# A fitted model's guesses for real and hypothetical materials (not simulated directly)

crystal & space group & method & imaginary part of the interband dielectric function at 3 eV \\
\hline
Mg4Ta4Cu6NiPd & P-43m & ML-r²SCAN & 12.7 \\